## CuPt3 [No. 221]
ML-r2SCAN results
shear modulus: 80 GPa

## CaHf(BO3)2 [R-3], (01-15) surface, from the bulk band edges
ML-HSE06 results
ionization potential: 8.37 eV

## YOI (yttrium oxide iodide) [No. 166], at 300 K
ML-r2SCAN+rVV10 results
isotopically pure lattice thermal conductivity: 8.0 W/(m K)

## amorphous Hf63In37 oxide
ML-r2SCAN+rVV10 results
remark: a learned potential made the glass
density: 8.55 g/cm³

## TiN (001)/MoB2 (01−12) interface
ML-r2SCAN+rVV10 results
remark: this method failed a lab check
work of separation: 2.34 J/m²

## AgCsS3Zr [No. 63], (010) surface
ML-r2SCAN+rVV10 results
surface energy: 0.39 J/m²

## At2ClGd [No. 12]
ML-r2SCAN+rVV10 results
mean electron effective mass: 11.9 electron masses

## In0.4375Al0.5625As0.5Sb0.5/In0.5Al0.5As on GaSb(001)
ML-HSE06 with spin–orbit coupling results
remark: this method failed a lab check
electron barrier from the first layer into the second: -0.35 eV